Estimates, from a fitted model

Columns: ML-estimated band gap [eV]; ML-estimated high-frequency relative permittivity
MnNdNO is 1.24, 7.1
In2GeS4 is 1.86, 7.8
CdCs2Se2 is 3.13, 4.06
Ca2.91Ba0.09Sb2 is 1.24, 9.4
SnTmCsO4 is 4.17, 3.55
AlSi3Ag25S20 is 1.67, 6.6
Cd2ZnMg2Te2Se11 is 1.76, 7.7
Na5NdO16S4 is 6.78, 2.42